Predictions of a model fitted to DFT for known or invented materials:

ML-DFT-r2SCAN gives GaInGd6O12 [I4cm] a zero point energy of 56.0 meV/atom.

ML-r2SCAN+rVV10 predicts that Ba8As4Se4O [P-1] has a zero point energy of 20.6 meV/atom.

ML-DFT-r2SCAN predicts that Fr2PaF7 [C2/c] has a zero point energy of 37.7 meV/atom.

ML-DFT-r2SCAN predicts that FeCaCsSbF11 [Immm] has a zero point energy of 50.0 meV/atom.

ML-r2SCAN+rVV10 gives Sc4Te5S [C2/m] a zero point energy of 26.4 meV/atom.

ML-r2SCAN+rVV10 predicts that Cs3BS3 [R-3c] has a zero point energy of 36.0 meV/atom.

ML-DFT-r2SCAN gives Ca2Ba3Ge2N8 [P-1] a zero point energy of 62.2 meV/atom.

ML-DFT-r2SCAN predicts that RhCaPb3O6 [P63/m] has a zero point energy of 49.7 meV/atom.